Estimated by a model fitted to DFT

{"formula": "monoclinic HfO2", "case": "Mn substituting Hf and migrating via a Hf vacancy with charge -1", "xc": "surrogate HSE06", "migration enthalpy [eV]": 2.98}